Estimates, from a fitted model

For each compound: ML-estimated thermal conductivity λ [W/(m K)]; ML-estimated polycrystalline bulk modulus [GPa]
Ca₂La₃S₄Cl₃O₁₇: 2.32 67
BeAsS₃: 2.73 23
I4₁/a Na₁.₈₄K₀.₁₆YLuF₈: 3.24 73
Er2In2Lu2Ge6O21: 3.54 150
CaC₁.₉₂As₀.₀₈: 5.4 61
Fe2.4GeNd0.6: 6.7 110
BaAg₂SiSe₄: 0.469 42
In2BiSn: 21.9 42
Ba0.95Sr0.05Ga2GeS6: 0.91 42
InTa₂: 18.6 160
CaMg(SiS₃)₂: 1.92 46
Ti₂Cd₃: 24.6 90
CsGeS6: 1.00 15
K₃Fe₂SbO₆: 2.03 90
Ba0.37Cu0.63Sn2As2: 6.0 54
RbY(WO₄)₂: 2.81 110
Pnnm Co0.75Ni0.25As2: 11.3 140
La₆Al₂AsAuS₁₆: 0.87 57
C2/m Er2Yb2Lu2Ge6O21: 3.82 140
NiSe2O7: 4.14 47
CdS₃: 1.61 35
Zr₃P₄Au₃: 8.0 130
Cu3NbS2.87Se1.13: 2.93 44
BaK₂Eu₂Co₁₀As₁₀: 8.5 52